# Properties predicted by machine learning

[ML-r2SCAN with HSE06 band edges] K3Tl(SeO4)2 (space group P-3m1), K vacancy (remark: further charges may be stable): transition level above valence band (0/-1) = 1.22 eV
[ML-r²SCAN] Rb₂CuVO₄ (space group P-4, tetragonal): hole mass = 7.3 m_e
[ML-r²SCAN] Fe₂Co₁₃ (space group P-1, triclinic): plasma frequency = 6.59 eV
[ML-r²SCAN] Th₂Hg₃SbSe₇ (space group Amm2, orthorhombic): plasma frequency = 2.28 eV
[ML-r²SCAN] La₂MgHfO₆(21-31) surface (space group R-3, rhombohedral): ionization potential = 5.71 eV
[ML-HSEsol] Mg₃Sc₂Te₆ (space group C2, monoclinic): static dielectric constant = 14.4
[an ML model of a dielectric-dependent hybrid + SOC] CaSnO₃/SrZrₓSn₁₋ₓO₃ (x = 0.5) heterojunction (substrate: BaTiO₃(001)) (remark: this method failed a lab check): electron barrier from the first layer into the second = 2.14 eV
[an ML model of a dielectric-dependent hybrid + SOC] β-(InₓGa₁₋ₓ)₂O₃ (x = 0.125)/β-(AlₓGa₁₋ₓ)₂O₃ (x = 0.625) heterojunction (substrate: β-Al₀.₂₅In₀.₅Ga₁.₂₅O₃(010)) (remark: this method failed a lab check): hole barrier from the first layer into the second = 0.03 eV
[ML-r²SCAN] Ni₃PtZn₄ (space group F-43m, cubic): resistivity at 300 K = 5.8 μΩ cm
[ML-r²SCAN] non-crystalline W₀.₆₈Zr₀.₂₅Ta₀.₀₇ (remark: a learned potential made the glass): formation energy = 0.33 eV/atom
[ML-r2SCAN+rVV10 with HSE06 band edges] P42/mnm MgF2(101) on P-6m2 GaSe(0001): valence offset (film less substrate) = -4.96 eV
[ML-r2SCAN+rVV10] amorphous Ta73La24Si3 oxide (remark: a learned potential made the glass): Young's modulus = 85 GPa